Surrogate-model predictions

* I41md NbAs(101) on P63/mmc YSF(0001): ML-r2SCAN+rVV10 (remark: this method failed a lab check: work of separation) work of separation (WoS) 1 J m⁻²